Surrogate-model predictions

ML-estimated r²SCAN+rVV10 predicts that hexagonal Cr2AlC(0001)/monoclinic MoO2(010) has an interfacial work of separation of 3.62 J/m2.